Approximate values from a learned model for real and hypothetical materials (not calculations)

When Pb2O(TeO4) (C2/m, monoclinic) is calculated with ML-DFT (r2SCAN), the high-frequency dielectric constant is 4.6.
When C8H6Br2HgN4 (P21/c) is calculated with ML-r²SCAN+rVV10, the electron effective mass is 3 m_0.
We ran ML-DFT (r2SCAN) on Te at infinite dilution in Rh and found that its heat of solution with respect to the pure elemental solute is 0.4 eV.
When BaSbO2Cl (023) (Cmcm, orthorhombic) is calculated with ML-r²SCAN+rVV10, the surface energy γ is 0.6 J/m^2.
When single-layer HfS2 on a Sb(01-12) electrode is calculated with ML-r²SCAN+rVV10 with HSE06 band edges (remark: this method failed a lab check), the n-type Schottky barrier height is 0.3 eV.
When the K2PdCl6(110)/AgInSe2(110) interface is calculated with ML-r²SCAN+rVV10 (remark: this method failed a lab check), the work per unit area to separate the interface into two free surfaces is 0.3 J/m^2.
When Sn dissolved in Mo at 800 K is calculated with ML-DFT (r2SCAN), the free energy of solute segregation to grain boundaries is -0.9 eV.
We ran ML-r²SCAN+rVV10 on I-42m Cu2ZnGeSe4(001) on Pm-3m SrMg(100) (remark: this method failed a lab check) and found that its work per unit area to separate the interface into two free surfaces is 2.2 J/m^2.
We ran ML-DFT (r2SCAN) on Zn2HfF8 (P-421c, tetragonal) and found that its incompressibility is 96 GPa.
When LiHoO2 (P21/c) is calculated with ML-DFT (r2SCAN), the electron effective mass is 0.5 m_0.
We ran ML-hybrid DFT (HSE06) on W2Co2SiC4 (P3m1, trigonal) and found that its predicted band-gap energy is 0.0 eV.
We ran ML-r²SCAN+rVV10 on SnOS (Pnma, orthorhombic) and found that its predicted band-gap energy is 1.4 eV.